{"formula": "Pt3GeNi2", "sg": "P4/mmm, #123", "xc": "ML-DFT-r2SCAN", "A_U": 0.55}
{"formula": "Sr2(CN2)F2", "sg": "Cmce, #64", "xc": "ML-DFT-r2SCAN", "A_U": 2.11}
{"formula": "CuZr2S4", "sg": "R-3m", "xc": "ML-DFT-r2SCAN", "A_U": 0.54}
{"formula": "C6Sc6AgClO4", "sg": "Cmcm, #63", "xc": "ML-r²SCAN+rVV10", "A_U": 4.1}
{"formula": "Ca-Ga-Au compound CaGa2Au3", "sg": "P6/mmm, #191", "xc": "ML-DFT-r2SCAN", "A_U": 0.245}
{"formula": "V-Ru-Rh compound V2Ru5Rh", "sg": "I4/mmm, #139", "xc": "ML-DFT-r2SCAN", "A_U": 0.63}
{"formula": "Mn2Pt9Sb (manganese platinum antimonide)", "sg": "P4/mmm, #123", "xc": "ML-DFT-r2SCAN", "A_U": 0.230}
{"formula": "P2Sr2Au3", "sg": "I213", "xc": "ML-DFT-r2SCAN", "A_U": 0.41}
{"formula": "Na-Sr-Al-Ni compound NaSr2Al5Ni2", "sg": "P21/m, #11", "xc": "ML-DFT-r2SCAN", "A_U": 0.99}
{"formula": "Hf2Ni2AlSb (hafnium nickel aluminum antimonide)", "sg": "P213, #198", "xc": "ML-DFT-r2SCAN", "A_U": 0.0280}
{"formula": "Sc2Ni2Al", "sg": "Cmmm", "xc": "ML-DFT-r2SCAN", "A_U": 1.19}
{"formula": "Sr2In3N2", "sg": "Cmcm", "xc": "ML-DFT-r2SCAN", "A_U": 0.35}